Machine-learning estimates, not calculations

surrogate HSE06 gives the arsenic–zirconium complex (As_N–Zr_Ga) in gallium mononitride a pair binding energy for E_F at midgap (positive means attraction) of -0.14 eV.
surrogate HSE06 predicts that Ca on Hf's site next to Te on O's site in monoclinic HfO2 (P21/c) has a pair binding energy for neutral defects (positive means attraction) of 3.45 eV.
ML-predicted HSE06 gives Pt on Si's site next to interstitial Si in 4H-SiC (P63mc) a pair binding energy for Pt_Si′ + Si_i•• -> (Pt_Si-Si_i)• (positive means attraction) of 2.53 eV.
ML-predicted HSE06 predicts that Be on Al's site next to Zr on Al's site in α-Al2O3 (R-3c) has a pair binding energy for neutral defects (positive means attraction) of 5.77 eV.